# Estimates from a network trained on simulations (not calculations)

ML-DFT-r2SCAN run on Hf3Mg4GeO12 (space group Cmcm) finished: magnetic moment = 0.000 Bohr magnetons per atom
ML-rev-vdW-DF2 run on Cs₂CaS₂ (space group #166) finished: magnetic moment = 0.000 Bohr magnetons per atom
ML-DFT-r2SCAN run on Rb3ReO4Te (space group P213) finished: magnetic moment = 0.000 Bohr magnetons per atom
ML-DFT-r2SCAN run on Er4AuN4 (space group I4/m) (remark: 4f moments left out) finished: magnetic moment = 0.000 Bohr magnetons per atom
ML-DFT-HSE06 run on Cd₂SrO₃ (space group #2) finished: magnetic moment = 0.000 Bohr magnetons per atom
ML-r2SCAN+rVV10 run on Cu₁₅Al₄CrS₂₀ (space group #82) finished: magnetic moment = 0.046 Bohr magnetons per atom
ML-DFT-r2SCAN run on AgCeZrS4 (space group Imma) finished: magnetic moment = 0.041 Bohr magnetons per atom
ML-r2SCAN+rVV10 run on Sr₆Sb₄S₃ (space group #55) finished: magnetic moment = 0.000 Bohr magnetons per atom
ML-DFT-r2SCAN run on ScTi₃Mn₄ZnAs₃ (space group #111) finished: magnetic moment = 0.313 Bohr magnetons per atom
ML-DFT-r2SCAN run on FePt(CN)₆ (space group #225) finished: magnetic moment = 0.002 Bohr magnetons per atom
ML-DFT-r2SCAN run on Ti₂WGe (space group #123) finished: magnetic moment = 0.000 Bohr magnetons per atom
ML-DFT-r2SCAN run on Ta₉Nb₃Ga₂Si₆B₃ (space group #42) finished: magnetic moment = 0.000 Bohr magnetons per atom
ML-DFT-PBEsol run on V₈SiNi₂BAu₈ (space group #99) finished: magnetic moment = 0.001 Bohr magnetons per atom
ML-DFT-PBEsol run on Ti₂SnO₆ (space group #162) finished: magnetic moment = 0.000 Bohr magnetons per atom
ML-r2SCANh run on SbPO₃ (space group #62) finished: magnetic moment = 0.000 Bohr magnetons per atom
ML-r2SCAN+U+rVV10 run on MgCo₂Pd₄O₁₂ (space group #2) finished: magnetic moment = 0.000 Bohr magnetons per atom